At the ML-r2SCAN level, amorphous Te-doped Bi₂O₃ (21 cation % Te) (remark: a learned potential made the glass) shows a static dielectric constant ε0 of 26.5.